| formula | space group | system | functional | activation energy for migration [eV] |
|---|---|---|---|---|
| Cs$_{2}$NaCoCl$_{6}$ | Immm, no. 71 | V$_\text{Cl}$ migration, ion charge: -1, path: the easiest | ML-r2SCAN+U+rVV10 on a learned potential's paths | 0.70 |
| Tl4Ge5Te12 | Fddd | Tl migration by the interstitial mechanism, charge: 3, path: the easiest | ML-r2SCAN+rVV10 on a learned potential's paths | 0.42 |
| Ca$_{2}$PdSiO$_{6}$ | P2$_{1}$/c, no. 14 | V$_\text{O}$ migration, ion charge: -2, path: the easiest | ML-HSE06 on a learned potential's paths | 1.18 |
| CdCu$_{7}$Se$_{8}$ | F$\bar{4}$3m, no. 216 | Se$_\text{i}$ diffusion, path: the easiest | ML-HSE06 on a learned potential's paths | 0.44 |
| TlAgMgCdSe$_{4}$ | P$\bar{4}$2c, no. 112 | Se$_\text{i}$ diffusion, path: the easiest | ML-r2SCAN+rVV10 on a learned potential's paths | 0.30 |
| Pb$_{3}$Ga$_{3}$Hf$_{2}$SbO$_{14}$ | P321, no. 150 | Pb$_\text{i}$ diffusion, ion charge: 2, path: the easiest | ML-HSE06 on a learned potential's paths | 0.35 |
| NaCo7F16 | No. 186 | migration of the F interstitial, ion charge: 1, path: the easiest | ML-HSE06 on a learned potential's paths | 0.23 |
| Ba$_{2}$NiMoO$_{6}$ | Fm$\bar{3}$m, no. 225 | V$_\text{O}$ migration, ion charge: -2, path: the easiest | ML-HSE06 on a learned potential's paths | 1.32 |
| Rb$_{2}$S$_{3}$ | P6$_{3}$/m, no. 176 | V$_\text{Rb}$ migration, ion charge: 1, path: the easiest | ML-r2SCAN+rVV10 on a learned potential's paths | 0.37 |
| Mg$_{2}$PtIr$_{5}$B$_{2}$ | P4/mbm, no. 127 | V$_\text{B}$ migration, path: the easiest | ML-r2SCAN on a learned potential's paths | 2.69 |
| Na3Sr2EuBiSb2 | Amm2 | Eu migration by the vacancy mechanism, charge: 2, path: the easiest | ML-r2SCAN+rVV10 on a learned potential's paths | 1.69 |
| Bi2P3N7 | P-421m | Bi migration by the vacancy mechanism, charge: 2, path: the easiest | ML-HSE06 on a learned potential's paths | 2.23 |
| IrAl | P2$_{1}$3, no. 198 | Al$_\text{i}$ diffusion, path: the easiest | ML-r2SCAN on a learned potential's paths | 0.65 |
| Sr2Ca6SiGe3 | P1 | Ca migration by the vacancy mechanism, charge: 2, path: the easiest | ML-HSE06 on a learned potential's paths | 0.56 |
| Y$_{3}$Ga$_{5}$O$_{12}$ | Ia$\bar{3}$d, no. 230 | V$_\text{Y}$ migration, ion charge: 3, path: the easiest | ML-r2SCAN on a learned potential's paths | 2.87 |
| NaCuIn$_{2}$Te$_{4}$ | I$\bar{4}$, no. 82 | Te$_\text{i}$ diffusion, path: the easiest | ML-r2SCAN+rVV10 on a learned potential's paths | 0.23 |
| Fe$_{21}$Ga$_{2}$B$_{6}$ | Fm$\bar{3}$m, no. 225 | V$_\text{Fe}$ migration, path: the easiest | ML-r2SCAN on a learned potential's paths | 1.15 |
| Zn$_{4}$ZrMo$_{3}$O$_{12}$ | I4mm, no. 107 | V$_\text{Zn}$ migration, ion charge: 2, path: the easiest | ML-HSE06 on a learned potential's paths | 0.89 |
| Sb$_{2}$Sn$_{2}$O$_{7}$ | Fd$\bar{3}$m, no. 227 | V$_\text{O}$ migration, ion charge: -2, path: the easiest | ML-r2SCAN on a learned potential's paths | 0.86 |
| Ca$_{6}$Cr$_{2}$N$_{6}$H | R$\bar{3}$, no. 148 | V$_\text{N}$ migration, ion charge: -3, path: the easiest | ML-r2SCAN on a learned potential's paths | 1.80 |
| TaSi$_{2}$ | P6$_{2}$22, no. 180 | Si$_\text{i}$ diffusion, path: the easiest | ML-r2SCAN on a learned potential's paths | 0.52 |
| RuCo$_{2}$ | Fddd, no. 70 | V$_\text{Co}$ migration, path: the easiest | ML-r2SCAN on a learned potential's paths | 1.15 |
| Ni$_{4}$MnO$_{5}$ | R$\bar{3}$m, no. 166 | V$_\text{O}$ migration, ion charge: -2, path: the easiest | ML-r2SCAN+U on a learned potential's paths | 1.86 |
| Ra3In2O6 | I4/mmm | Ra migration by the vacancy mechanism, charge: 2, path: the easiest | ML-HSE06 on a learned potential's paths | 1.24 |
| Mn$_{2}$In$_{2}$O$_{7}$ | Fd$\bar{3}$m, no. 227 | In$_\text{i}$ diffusion, ion charge: 3, path: the easiest | ML-r2SCAN+U on a learned potential's paths | 1.38 |
| Lu$_{8}$Hf$_{3}$Se$_{18}$ | C2, no. 5 | V$_\text{Hf}$ migration, ion charge: 2, path: the easiest | ML-r2SCAN+rVV10 on a learned potential's paths | 1.77 |
| SrYLiTe$_{3}$ | Cmcm, no. 63 | V$_\text{Li}$ migration, ion charge: 1, path: the easiest | ML-r2SCAN+rVV10 on a learned potential's paths | 0.95 |
| MoSn$_{3}$As$_{6}$ | P$\bar{1}$, no. 2 | As$_\text{i}$ diffusion, path: the easiest | ML-r2SCAN on a learned potential's paths | 0.56 |
| CaH4P2O8 | P-1 | H migration by the interstitial mechanism, charge: 2, path: the easiest | ML-r2SCAN on a learned potential's paths | 0.45 |
| Ta2C | Fd-3m | Ta migration by the vacancy mechanism, path: the easiest | ML-r2SCAN on a learned potential's paths | 3.08 |
| Ga$_{2}$Se$_{2}$S | R$\bar{3}$m, no. 166 | V$_\text{Ga}$ migration, ion charge: 3, path: the easiest | ML-HSE06 on a learned potential's paths | 0.80 |
| CuMoO$_{4}$ | P2/c, no. 13 | V$_\text{Cu}$ migration, ion charge: 2, path: the easiest | ML-r2SCAN+U on a learned potential's paths | 1.35 |